Estimates, from a fitted model

Columns: ML-estimated band gap [electron-volts]; ML-estimated static dielectric constant; ML-estimated formation enthalpy [eV/atom]; ML-estimated Young's modulus [GPa]; ML-estimated bulk modulus [GPa]
Sr₄AsP₅Se₂O₂₂: 5.1 8 -2.5 81 66
Cl₃I₁₀Sb₃: 1.9 10 -0.36 14.8 10.9
Nb₂Mg₂S₇: 1.5 17 -1.2 63 47.6
BaTbTlTe₃: 1.4 17 -1.4 44.5 28.7
K₄Ag₄Sb₂Cd₂Se₉: 1.7 18 -0.66 32.6 28.0
Tb0.06Sm1.94CuO4: 1.7 20 -3.0 181 143
Na₂MgCu₃Ge₂Se₉: 1.6 11 -0.63 40.9 37.5
Sc₂Co₂Se₂O₃: 1.4 18 -2.1 111 90
Na₂SrGeO₄: 4.8 9 -2.4 86 69
MnAl₆FeO₁₂: 3.2 11 -3.1 273 213
Rb₃V₀.₉₂Nb₀.₀₈S₄ (I-43m, no. 217): 2.3 7.8 -1.3 18.6 18.8
NaGaSe2: 2.9 12 -1.0 36.8 30.9
Y₂Te₀.₇₅S₂.₂₅: 2.2 15 -2.2 72 60
Mn2Tl2S7: 1.6 18 -0.49 43.0 31.5
ErInCuS₃: 1.9 15 -1.2 70 60
K₂Pb₃Si₃O₉F₂: 4.3 15 -2.5 72 53